# Predictions of a model fitted to DFT for possibly hypothetical materials

With an ML model of an optimally tuned hybrid, we obtain for Na2Mg2AlGaF12 (space group #150) a predicted band gap of 11.26 eV.

Calculations on Zr7RuBr32 (space group I-43m) with ML-hybrid DFT (HSE06) yield a predicted band gap of 1.79 eV.

Calculations on Ra2Zr5Nb14O21 (space group #6) with ML-hybrid DFT (HSE06) yield a predicted band gap of 0.00 eV.

Calculations on YCoO3 (space group #185) with ML-hybrid DFT (HSE06) yield a predicted band gap of 2.94 eV.